Values estimated by a neural network for possibly hypothetical materials (not calculations).

Q: What does ML-r2SCAN shifted to the HSE06 gap give for Li₄SiH₄O₆ (No. 141)?
A: The refractive index at 589 nm is 1.53.

Q: What does ML-r²SCAN give for ordered Sn₀.₇₅Si₀.₂₅O₂ (No. 154)?
A: The hole density of states mass is 14.7 m_e.

Q: What does ML-r²SCAN give for SrMg2 (P63/mmc)?
A: The lowest plasmon is 9.6 eV.

Task: estimate the ML-r²SCAN result for Co₃F₄ (No. 38).
Answer: largest atomic moment 2.59 μB

Task: estimate the ML-r2SCAN+rVV10 result for PrY₃HfZr₃Te₄ (No. 129).
Answer: least unscreened plasma energy over polarisations 1.59 eV

Q: What does ML-r2SCAN+rVV10 give for Na₂NbRhS₄ (No. 70)?
A: The hole density of states mass is 3.91 m_e.

Task: estimate the ML-r2SCAN+rVV10 with HSE06 band edges result for P-6m2 MoC(11-20) on P63/mmc LiNbO2(0001) (remark: this method failed a lab check).
Answer: hole barrier 0.40 eV

Task: estimate the ML-r2SCAN+rVV10 shifted to the HSE06 gap result for CdIn₂SnN₄ (No. 31).
Answer: Abbe number 10.8

Q: What does ML-r2SCAN+U give for Co₃Mn₄O₁₄ (No. 5)?
A: The lead of parallel spins over the best other order is -5 meV per magnetic atom.

Task: estimate the ML-r²SCAN result for NaPtAtO₆ (No. 149).
Answer: electron mass (in the ab plane) 1.13 m_e

Task: estimate the ML-r²SCAN result for Na12Ta6HgGe6Rh3 (P4/mbm).
Answer: lowest plasma frequency 0.38 eV

Task: estimate the ML-r2SCAN+rVV10 result for amorphous 74.6TiO₂–13Nb₂O₅–12.4SiO₂ (mol%) (remark: a learned potential made the glass).
Answer: mean coordination of the cations 5.38